Q: What does ML-r2SCAN give for Fe56Si31Ti13 glass (remark: a learned potential made the glass)?
A: The mass density (ρ) is 6.2 g cm⁻³.

Q: What does ML-PBEsol give for orthorhombic Fe3Si5B (Cmcm)?
A: The bulk modulus B_0 is 206 GPa.

Task: estimate the ML-r2SCAN result for Cu3ZnO4 (P-4m2) (remark: without LO-TO splitting).
Answer: ω_max(Γ) 594 cm^-1

Task: estimate the ML-r²SCAN+rVV10 result for the (0001) surface plane of rhombohedral SiAs2Te4 (R-3m).
Answer: surface formation energy 0.2 J m-2

Q: What does ML-PBEsol give for tetragonal BaY6In10Sn2 (P4/mmm)?
A: The ΔH_f is -0.6 eV/atom.

Q: What does ML-r2SCAN give for orthorhombic W2Si3O12 (Cccm)?
A: The bulk modulus B_0 is 93 GPa.

Q: What does ML-r²SCAN and r²SCAN+rVV10 give for orthorhombic SrHfSnS5 (P2_12_12_1)?
A: The ε_inf is 6.8.

Task: estimate the ML-r²SCAN+rVV10 result for SiO2-TiO2-HfO2 glass (34 mol% TiO2 and 16 mol% HfO2, balance SiO2) (remark: a learned potential made the glass).
Answer: Young's modulus of elasticity 80 GPa

Q: What does ML-r2SCAN give for monoclinic Er2TiO5 (P2_1/c)?
A: The static dielectric constant is 14.

Task: estimate the ML-r²SCAN+rVV10 result for tetragonal Ca3PbTe4 (P4/mmm) (remark: without LO-TO splitting).
Answer: ω_max(Γ) 187 cm^-1

Task: estimate the ML-r2SCAN result for Y2Ni3ZnSi4 (P-4m2).
Answer: ΔH_f -0.8 eV/atom

Q: What does ML-r²SCAN+rVV10 give for rhombohedral Sb12Te4Pd7Pt2 (R3)?
A: The G is 40 GPa.

Q: What does ML-r2SCAN give for a neutral Al vacancy defect in orthorhombic ZrPdAl2 (Pnma) (Al-rich)?
A: The formation energy E_f is 2.5 eV.

Task: estimate the ML-r2SCAN result for tetragonal CsZnTl3 (I4mm).
Answer: bulk modulus B_0 23 GPa

Task: estimate the ML-r2SCAN result for rhombohedral SbZnO3 (R3).
Answer: electron effective mass 0.8 m_e

Task: estimate the ML-r²SCAN and r²SCAN+rVV10 result for monoclinic K2Hg3Sn2S8 (C2).
Answer: static dielectric constant 11

Task: estimate the ML-r2SCAN result for the largely disordered Co–a-HfO2 interface, with 7 interfacial O atoms per nm² (remark: a learned potential made the glass; this method failed a lab check).
Answer: effective work function 5.4 eV

Task: estimate the ML-r²SCAN+rVV10 result for the ZnWO4(010)–Pt(001) interface (remark: this method failed a lab check).
Answer: W_sep 0.9 J m-2

Q: What does ML-r2SCAN give for C13H9NO3 (P-1)?
A: The directionally averaged lattice thermal conductivity κ_l at 300 K for a monoisotopic composition (Peierls–Boltzmann equation, r2SCAN) is 1.8 W/mK.

Q: What does ML-r2SCAN give for Tl dissolved in Cu at 900 K?
A: The ΔG_seg (bulk → GB) is -0.7 eV.

Q: What does ML-PBEsol give for NbMo4N3 (C2/m)?
A: The ΔH_f is -0.6 eV/atom.

Q: What does ML-r²SCAN+rVV10 give for Ge52S27Te21 glass (remark: a learned potential made the glass)?
A: The Young's modulus of elasticity is 34 GPa.

Q: What does ML-r2SCAN give for Na and Rh on each other's sites in NaRhO2 (R-3m) (charge: 0)?
A: The close anti-site pair energy is 2.8 eV.

Task: estimate the ML-r²SCAN+rVV10 result for the TiSi-terminated Ti5Si3(10−11)–Zn(0001) interface (remark: this method failed a lab check).
Answer: W_sep 2.4 J m-2

Task: estimate the ML-r²SCAN+rVV10 result for TeO2-ZrO2-B2O3 glass (molar ratio 55.9:32.4:11.7) (remark: a learned potential made the glass).
Answer: formation energy -2.1 eV/atom

Q: What does ML-r2SCAN give for tetragonal V2NiHgS2F10 (I4mm)?
A: The hole effective mass is 9 m_e.

Task: estimate the ML-r2SCAN result for the (1 0 1) surface plane of orthorhombic Ba2HgBr4·H2O (Pbam) (from the bulk band edges).
Answer: ionisation energy 6.2 eV

Task: estimate the ML-r2SCAN result for a neutral Al vacancy defect in monoclinic Y2AlRh2 (C2/m) (Al-rich).
Answer: formation energy E_f 2.6 eV

Q: What does ML-r²SCAN+rVV10 give for hexagonal C7H8Cl2O4 (P-6m2) (remark: without LO-TO splitting)?
A: The ω_max(Γ) is 3292 cm^-1.

Task: estimate the ML-r2SCAN result for tetragonal Ti4Ni2N (I-42d).
Answer: G 75 GPa

Q: What does ML-r2SCAN give for orthorhombic Ag16Sn8Ge7HS32 (I222) (remark: without LO-TO splitting)?
A: The ω_max(Γ) is 455 cm^-1.

Q: What does ML-RPBE give for the (0 0 1) surface plane of tetragonal Sc2FeN3 (I4/mmm)?
A: The RPBE adsorption energy of OH is 0.3 eV.